Machine-learning estimates, not calculations

compound	theory	remark	work of separation [J/m²]
Cmcm ZrGe2(010) on Pm-3m YMg(100)	ML-estimated r²SCAN+rVV10	-	3.51
Ag$_{2}$F (10-10)/CuTe (001) interface	ML-estimated r²SCAN+rVV10	-	0.65
Tl (0001) bonded to LiYF$_{4}$ (101)	ML-estimated r²SCAN+rVV10	this method failed a lab check: a work of adhesion's change between two substrates	0.32
PdGa (110)/Na (110) interface	ML-estimated r²SCAN+rVV10	-	1.51
TiSi$_{2}$ (010) [Cmcm]/V$_{3}$Sb (100) interface	ML-estimated r²SCAN+rVV10	-	4.27
Pa-3 MgTe2(100) on I-42d SiO2(100)	ML-estimated r²SCAN+rVV10	-	1.72
NaBr (110)/ZnAl$_{2}$O$_{4}$ (110) interface	ML-estimated r²SCAN+rVV10	-	0.7
Fm-3m RbCl(100) on P63/mmc GaSe(0001)	ML-estimated r²SCAN+rVV10	-	0.21
Na (110) bonded to Li-terminated LiAlO$_{2}$ (101)	ML-estimated r²SCAN+rVV10	this method failed a lab check: a work of adhesion's change between two substrates	0.42
Ta$_{3}$B$_{2}$ (111)/NiAl (111) interface	ML-estimated r²SCAN+rVV10	-	4.76
LaMg$_{2}$ (111)/hexagonal MoS$_{2}$ (0001) interface	ML-estimated r²SCAN+rVV10	this method failed a lab check: work of separation	1.27
NiAl(110) on B-ended MgB2(10−14) (aluminium diboride structure)	ML-estimated r²SCAN+rVV10	this method has passed no lab check, and failed one on pairs that react	2.16
ZrTe (10-11)/CuAlS$_{2}$ (110) interface	ML-estimated r²SCAN+rVV10	this method failed a lab check: work of separation	1.64
Pr$_{2}$O$_{2}$Se (0001)/AlAs (111)A interface	ML-estimated r²SCAN+rVV10	-	1.75
Ti$_{2}$O$_{3}$ (0001)/CdCl$_{2}$ (0001) interface	ML-estimated r²SCAN+rVV10	this method failed a lab check: work of separation	0.73
CoPt (001)/IrO$_{2}$ (101) interface	ML-estimated r²SCAN+rVV10	-	3.69
Nb (110)/LaAsTe (001) interface	ML-estimated r²SCAN+rVV10	this method failed a lab check: work of separation	2.19
NiTe$_{2}$ (0001)/Ti$_{4}$O$_{5}$ (101) interface	ML-estimated r²SCAN+rVV10	-	2.34
TiSi (001)/Sr (10-10) interface	ML-estimated r²SCAN+rVV10	-	1.5
TiN (001) bonded to Mo$_{2}$C (101)	ML-estimated r²SCAN+rVV10	this method has passed no lab check, and failed one on pairs that react	3.18
Sr$_{3}$SiO (010)/LiC (011) interface	ML-estimated r²SCAN+rVV10	-	0.82
Fm-3m ZrN(100) on Im-3m Ra(100)	ML-estimated r²SCAN+rVV10	-	0.61
LaTaO$_{4}$ (001)/KHgF$_{3}$ (110) interface	ML-estimated r²SCAN+rVV10	-	1.21
P63/mmc TaS2(0001) on P-3m1 Ag2F(01-11)	ML-estimated r²SCAN+rVV10	-	0.94
CoB (001)/K$_{3}$Sb (0001) interface	ML-estimated r²SCAN+rVV10	this method failed a lab check: work of separation	1.2
K$_{2}$Se$_{3}$ (010)/MgTe (11-20) interface	ML-estimated r²SCAN+rVV10	-	0.51
AuBr (001)/V$_{2}$O$_{5}$ (001) interface	ML-estimated r²SCAN+rVV10	-	0.19
LaRh (010)/Co$_{2}$MnAl (100) interface	ML-estimated r²SCAN+rVV10	-	3.02
Zr$_{3}$Al$_{3}$C$_{5}$ (0001)/PtGe$_{2}$ (110) interface	ML-estimated r²SCAN+rVV10	-	1.97
CaTiO$_{3}$ (100)/Bi$_{2}$GeTe$_{4}$ (0001) interface	ML-estimated r²SCAN+rVV10	-	0.28
Rb$_{2}$ZnCl$_{4}$ (011)/BaHI (001) interface	ML-estimated r²SCAN+rVV10	-	0.22
CuAu$_{3}$ (111)/Rh (111) interface	ML-estimated r²SCAN+rVV10	-	3.23